Estimates, from a fitted model

# ML-estimated band gap [electron volts]; ML-estimated ΔH_f [eV/at.]; ML-estimated high-frequency dielectric constant; ML-estimated Young modulus [GPa]; ML-estimated Debye characteristic temperature [K]
LiMgGaN2 is 3.5 -0.83 4.63 214 662
R-3m KYSe0.5S1.5 is 3.7 -2.15 4.57 71 306
Rb2La2SnGe2S9 is 2.9 -1.36 5.2 37.7 213
Sr0.7Eu0.3O is 2.2 -3.12 4.38 140 388
Cs2KEu3BiH12 is 1.7 -0.49 4.80 29.4 193
Na2.88K0.12Sb is 1.1 -0.53 7.1 31.4 253
F6GeSr is 8.6 -3.33 2.08 47.9 292
TbFeS3 is 0.78 -1.46 9.8 98 308
Rb2Sn(PSe3)2 is 2.0 -0.64 5.8 21.7 146
CdGeN2 is 2.2 -0.13 5.5 195 460
Cs3HoI6 is 4.0 -1.75 3.20 13.5 98.5
Cs0.94K0.06Sn2Br5 is 3.3 -1.16 4.54 19.6 126
P-43m LiCu3SbS4 is 1.5 -0.51 7.5 57 277
Rb3Ta2PS11 is 2.2 -1.01 4.60 26.0 183
ZnCu2GeSe4O3 is 1.6 -0.73 7.1 52 246
BaCuAs2O7 is 2.9 -1.82 3.16 75 324
Ge0.03C0.97BrN is 5.9 0.44 2.76 12.2 148
CsRb6TmSb12S23 is 1.9 -0.73 6.6 27.6 176
Mg3Sb0.91Bi1.09 is 0.15 -0.42 14.4 38.9 197
In0.28Ga0.72CuS2 is 2.1 -0.70 6.5 86 321
Hg4CdAl2Te8 is 1.0 -0.36 9.4 39.3 148
Zr(WN4)2 is 2.0 -0.32 6.6 112 335
R3m FeSbAlTe is 0.8 -0.27 12.1 70 239
CsSiAsS4 is 2.8 -0.86 4.50 21.6 182